Estimated by a model fitted to DFT

estimated r²SCAN+rVV10 predicts that Pm-3m Fe4N(100) on Fm-3m NiSi2(111) has a work per unit area to separate the interface into two free surfaces of 3.7 J m⁻². estimated r²SCAN+rVV10 predicts that Ba₃SnO(110) deposited on rhombohedral LaAlO₃(112̄0) (remark: this method failed a lab check: work of separation) has a work per unit area to separate the interface into two free surfaces of 0.9 J m⁻². estimated r²SCAN+rVV10 predicts that Mo₃Ga(110) deposited on SrTiO₃(110) (remark: this method failed a lab check: work of separation) has a work per unit area to separate the interface into two free surfaces of 2 J m⁻². estimated r²SCAN+rVV10 predicts that VB(001) deposited on BaAg₅(101̄0) has a work per unit area to separate the interface into two free surfaces of 2.1 J m⁻². estimated r²SCAN+rVV10 gives Fm-3m MgSe(100) on Pm-3m RbGeI3(100) a work per unit area to separate the interface into two free surfaces of 0.2 J m⁻². estimated r²SCAN+rVV10 gives Pnma ZrPtGe(001) on Pm-3m TmIn3(100) a work per unit area to separate the interface into two free surfaces of 2.8 J m⁻². estimated r²SCAN+rVV10 gives Fm-3m Au(111) on Fm-3m SrF2(110) (remark: this method failed a lab check: work of separation) a work per unit area to separate the interface into two free surfaces of 0.5 J m⁻². estimated r²SCAN+rVV10 gives Pnma NiGe(101) on P63/mcm Hf5Si3(0001) a work per unit area to separate the interface into two free surfaces of 4 J m⁻². estimated r²SCAN+rVV10 gives P63/mmc Hf(0001) on Pm-3m Ni3Ge(111) a work per unit area to separate the interface into two free surfaces of 4.6 J m⁻². estimated r²SCAN+rVV10 predicts that SrP(101̄0) deposited on BaSnO₃(110) has a work per unit area to separate the interface into two free surfaces of 2 J m⁻². estimated r²SCAN+rVV10 predicts that hexagonal La(0001) deposited on BaAg₅(0001) has a work per unit area to separate the interface into two free surfaces of 2 J m⁻². estimated r²SCAN+rVV10 predicts that P4/nmm HfSiS(001) on I-42m NiSi3P4(102) (remark: this method failed a lab check: work of separation) has a work per unit area to separate the interface into two free surfaces of 0.3 J m⁻². estimated r²SCAN+rVV10 predicts that SrTl(110) deposited on Nb₃Pt(110) has a work per unit area to separate the interface into two free surfaces of 2.5 J m⁻². estimated r²SCAN+rVV10 predicts that YPt₂(100) deposited on ZrSi₂(010) has a work per unit area to separate the interface into two free surfaces of 3.7 J m⁻². estimated r²SCAN+rVV10 gives the Al(111)–W₂B(101) interface (remark: this method has passed no lab check, and failed one on pairs that react) a reversible work per unit area to separate the interface into two free surfaces of 4 J m⁻². estimated r²SCAN+rVV10 gives TbZn(110) deposited on Ca₄As₂O(001) (remark: this method failed a lab check: work of separation) a work per unit area to separate the interface into two free surfaces of 1.2 J m⁻². estimated r²SCAN+rVV10 gives CuInTe₂(110) deposited on BiAlO₃(112̄0) a work per unit area to separate the interface into two free surfaces of 0.9 J m⁻². estimated r²SCAN+rVV10 predicts that ScGe₂(021) deposited on TiAl(101) has a work per unit area to separate the interface into two free surfaces of 2.8 J m⁻². estimated r²SCAN+rVV10 predicts that P63/mmc C(0001) on Fd-3m Pd13Te3(111) has a work per unit area to separate the interface into two free surfaces of 0.8 J m⁻². estimated r²SCAN+rVV10 gives HfRu(111) deposited on NbPd₃(101) a work per unit area to separate the interface into two free surfaces of 5.3 J m⁻². estimated r²SCAN+rVV10 gives Au(110) deposited on Fe₃Al(100) a work per unit area to separate the interface into two free surfaces of 3.5 J m⁻². estimated r²SCAN+rVV10 gives Ni₃Ge(111) deposited on Hf₃AlN(010) a work per unit area to separate the interface into two free surfaces of 4.4 J m⁻². estimated r²SCAN+rVV10 predicts that P63/mmc Co(0001) on P63/mmc VP(10-10) has a work per unit area to separate the interface into two free surfaces of 3.3 J m⁻². estimated r²SCAN+rVV10 predicts that TaBO₄(110) deposited on GeSe(100) has a work per unit area to separate the interface into two free surfaces of 0.2 J m⁻². estimated r²SCAN+rVV10 predicts that Pm-3m YPd3(110) on P4/mmm CuAu(110) has a work per unit area to separate the interface into two free surfaces of 3.1 J m⁻². estimated r²SCAN+rVV10 predicts that Nb₅B₆(010) deposited on CaF₂(110) (remark: this method failed a lab check: work of separation) has a work per unit area to separate the interface into two free surfaces of 1 J m⁻². estimated r²SCAN+rVV10 gives InP(100) deposited on Co₃O₄(100) a work per unit area to separate the interface into two free surfaces of 3 J m⁻². estimated r²SCAN+rVV10 predicts that I4/mcm Cr5B3(101) on Pm-3m LaPb3(100) has a work per unit area to separate the interface into two free surfaces of 2.7 J m⁻². estimated r²SCAN+rVV10 gives Pnma SrCaGe(001) on P4/nmm LaOF(101) a work per unit area to separate the interface into two free surfaces of 0.7 J m⁻². estimated r²SCAN+rVV10 predicts that Fd-3m LuRh2(100) on Cmce Ta3I7(001) (remark: this method failed a lab check: work of separation) has a work per unit area to separate the interface into two free surfaces of 0.9 J m⁻². estimated r²SCAN+rVV10 predicts that NiSb₂(010) deposited on ZnGeN₂(100) (remark: this method failed a lab check: work of separation) has a work per unit area to separate the interface into two free surfaces of 1.5 J m⁻². estimated r²SCAN+rVV10 predicts that I4/mmm Hf3Te2(001) on Pnma PdSi(011) has a work per unit area to separate the interface into two free surfaces of 0.6 J m⁻².